Estimates, from a fitted model

Table. ML-estimated bandgap [eV].
TlYGeS4: 2.57
Ga3NaSe5: 2.80
ZrCs2TeO6: 3.78
Yb3InS4Cl: 1.44
Co0.4Mg0.6I2O6: 3.22
Bi0.1Sb1.9Te3: 0.23
SrTi4Cu2.55Ni0.45O12: 1.64
Eu2MgNiSO4: 1.61
F2: 6.13
Ge0.71Ti0.29O2: 3.45
KBiMo2S8: 1.44
HgV6Sc2Ba4O23: 2.79
RbYZnSe3: 2.52
OsS1.4Se0.6: 1.65
Na2In3AgO6: 2.90
Sr3Te3BrF8: 2.67
SnP2: 0.88
Zn2PAs0.2N2.8: 3.56
LiZnB0.95La0.05O3: 3.75
Sn0.8Co0.2O2: 2.96
SrPb0.2Bi1.8O6: 2.32
Be0.35OZn0.65 (space group P63mc): 4.42
MnTePbF: 1.32
NdSbTe2S: 0.55
BH3N2: 5.74
Ca0.9Sr0.1CuV2O7: 2.06
SiAg2HgS4: 2.20
InSb0.96P0.04: 0.18
Bi0.15Sb1.85S3: 1.54
Cu1.97Zn0.98Ge0.09Si0.93Se3.6S0.4: 2.09
Co0.9Fe0.1C2S2N2 (space group C2/m): 3.12
ZrBaSe3: 1.08